Estimated by a model fitted to DFT

surrogate r2SCAN+rVV10 run on γ-Ni(111)/cubic AlP(110) junction (remark: this method failed a lab check: work of separation) finished: work of interfacial separation = 2.51 J m⁻²